Learned estimates of DFT results for materials that may not exist (not calculations):

With ML-r2SCAN+U, we obtain for FeTiO<sub>3</sub>(OH) (Pm, #6) a formation enthalpy of -2.24 eV per atom.

With ML-r2SCAN, we obtain for Sc<sub>2</sub>Zn<sub>2</sub>Al (I4/mmm, #139) a formation enthalpy of -0.41 eV per atom.

Calculations on SrAl7Ge4 (C2/c) with ML-r2SCAN yield a formation enthalpy of -0.10 eV per atom.

Calculations on Zr8Si (I4/mmm) with ML-r2SCAN yield a formation enthalpy of -0.13 eV per atom.

With ML-r2SCAN+rVV10, we obtain for Cu<sub>2</sub>BeSnSe<sub>3</sub>S (Cm, #8) a formation enthalpy of -0.50 eV per atom.

With ML-r2SCAN+rVV10, we obtain for Hf<sub>5</sub>Zr<sub>5</sub>Mn<sub>13</sub>Sn<sub>6</sub>Ge<sub>2</sub> (P2/m, #10) a formation enthalpy of -0.35 eV per atom.

Calculations on Mo<sub>3</sub>CrB<sub>4</sub> (Amm2, #38) with ML-r2SCAN yield a formation enthalpy of -0.48 eV per atom.

Calculations on HfNbONS<sub>2</sub> (R3m, #160) with ML-r2SCAN+rVV10 yield a formation enthalpy of -1.91 eV per atom.

Calculations on HfGa<sub>2</sub>Si (I-4, #82) with ML-r2SCAN yield a formation enthalpy of -0.32 eV per atom.

Calculations on Sr<sub>2</sub>AgGa<sub>5</sub> (Cmcm, #63) with ML-r2SCAN yield a formation enthalpy of -0.43 eV per atom.

With ML-r2SCAN, we obtain for Ce<sub>4</sub>Th<sub>2</sub>Ge<sub>3</sub>C<sub>3</sub> (P4mm, #99) a formation enthalpy of -0.58 eV per atom.

Calculations on Hf<sub>2</sub>O<sub>3</sub>Te (P2<sub>1</sub>/c, #14) with ML-r2SCAN+rVV10 yield a formation enthalpy of -3.12 eV per atom.